Crystal; Symmetry; Functional; Elastic shear modulus [GPa]
ThMg2Sn2; P4/nmm; ML-r²SCAN; 21.9